Surrogate-model predictions

crystal  space group  case  method  result
monoclinic HfO2  -  Mo_Hf substitutional defect and an interstitial Ni atom side by side  ML-estimated HSE06  fixed-charge binding energy (q = +3) -0.33 eV
Hf0.5Zr0.5O2 in hafnia's polar orthorhombic form, with Hf and Zr in alternate (001) planes  -  Mn_Zr-V_O complex  ML-predicted HSE06  complex binding energy, Mn_Zr(-1) + v_O(+2) → Mn_Zr–v_O(+1) 1.11 eV
rhombohedral LaAlO3  R-3c  In_Al-C_i pair  surrogate HSE06  stabilization energy of the pair in In_Al(0) + C_i(+1) → In_Al–C_i(+1) 0.11 eV
cubic ZnS  -  substitutional Mo on the Zn site as a nearest neighbour of one Mo atom in place of a host Zn atom  ML-predicted HSE06  binding energy (positive if they attract) (Mo_Zn(0) + Mo_Zn(+1) → Mo_Zn–Mo_Zn(+1)) 0.45 eV
wurtzite BeO  P63mc  nearest-neighbor pair of Si substituting for O and Ca on the Be site  surrogate HSE06  binding energy (positive if they attract) (between neutral defects) 1.38 eV
zinc-blende GaP  -  extra, interstitial Na atom beside a Te_P substitution  ML-estimated HSE06  fixed-charge binding energy for Te_P(+1) + Na_i(+1) + 2 e⁻ → Te_P–Na_i(0) -0.19 eV
4H-SiC  -  Ca at a site normally held by C adjacent to one Ga atom in place of a host Si atom  surrogate HSE06  neutral binding energy 2.11 eV
rutile GeO2  P42/mnm  W on the Ge sublattice adjacent to one Cd atom in place of a host Ge atom  ML-estimated HSE06  binding energy of the pair in charge state +1 1.38 eV
cubic Y2O3  -  substitutional Ba on the Y sublattice paired with interstitial Cu  surrogate HSE06  binding energy with the Fermi level at mid-gap 0.4 eV
α-quartz SiO2  P3221  C replacing a Si atom next to an extra, interstitial Si atom  ML-estimated HSE06  neutral-state association energy 2.94 eV
cubic diamond (C)  -  complex of substitutional boron on the carbon sublattice and an extra, interstitial chlorine atom  ML-HSE06  binding energy (positive if they attract) (B_C(-1) + Cl_i(+1) + h⁺ → B_C–Cl_i(+1)) 2.04 eV
wurtzite GaN  P63mc  In_Ga-Ta_Ga complex  ML-estimated HSE06  binding energy (positive if they attract) (In_Ga(0) + Ta_Ga(+1) → In_Ga–Ta_Ga(+1)) 0.11 eV